Machine-learning estimates, not calculations

1. monoclinic HfO2 (P21/c), Ba on Hf's site next to interstitial O: ML-HSE06 binding energy associated with Ba_Hf(-2) + O_i(-2) → Ba_Hf–O_i(-4) 0.04 eV
2. α-quartz SiO2, Lu occupying one Si site directly beside the F_O substitutional defect: surrogate HSE06 pair binding energy for a Fermi level at the valence band's top 1.05 eV
3. A-type La2O3, C_La-Mg_La complex: ML-estimated HSE06 defect-pair binding energy for C_La(+3) + Mg_La(+1) → C_La–Mg_La(+4) 0.72 eV
4. silicon, Ag-on-Si substitution immediately neighbouring substitutional Sb on the Si site: ML-HSE06 binding energy when E_F lies at the conduction band's bottom 1.09 eV
5. beta-Ga2O3, substitutional S on the O site in the first coordination shell of one B atom in place of a host Ga atom: surrogate HSE06 binding energy (positive if they attract) (Fermi level at mid-gap) 0.69 eV
6. quartz-type GeO2, substitutional Sr on the Ge site with an empty O lattice site as its nearest neighbour: ML-HSE06 binding energy at E_F = mid-gap 3.86 eV
7. wurtzite AlN, In at a site normally held by Al paired with one Be atom in place of a host Al atom at nearest-neighbour distance: surrogate HSE06 binding energy associated with Be_Al(-1) + In_Al(0) → Be_Al–In_Al(-1) 0.08 eV
8. 3C-SiC, Ag_Si-Ni_i pair: ML-predicted HSE06 complex binding energy for total charge -1 1.71 eV
9. m-ZrO2, Cu_i-K_i complex: surrogate HSE06 binding energy (positive if they attract) (Cu_i(+1) + K_i(+1) → Cu_i–K_i(+2)) 0.04 eV
10. HfZrO4 (Pc), nearest-neighbour pair of substitutional Ti on the Zr site and a single Ga atom replacing Hf, an ordered alloy: ML-estimated HSE06 reaction energy gain for Ga_Hf(0) + Ti_Zr(0) → Ga_Hf–Ti_Zr(0) 0.22 eV
11. zinc-blende GaAs (F-43m), N_As-O_i pair: ML-HSE06 binding energy with pair and constituents neutral 0.57 eV
12. diamond, nearest-neighbour configuration of the Si_C substitutional defect and Na on the C sublattice: ML-HSE06 binding energy (positive if they attract) (Na_C(0) + Si_C(0) → Na_C–Si_C(0)) 2.03 eV
13. zinc-blende SiGe, nearest-neighbor pair of interstitial H and Al on the Si site, an ordered alloy: ML-estimated HSE06 binding energy for E_F pinned at the valence band's top 0.69 eV
14. wurtzite ZnO, B on Zn's site next to Cl on O's site: ML-HSE06 binding energy (positive if they attract) (between neutral defects) -0.3 eV
15. rutile SnO2, complex of a Si atom occupying a Sn site and a V_O vacancy: ML-predicted HSE06 complex binding energy, Si_Sn(0) + v_O(0) → Si_Sn–v_O(0) 0.13 eV
16. cubic BN, extra O atom between lattice sites and a single Sc atom replacing B side by side: ML-HSE06 equilibrium binding energy at mid-gap 0.8 eV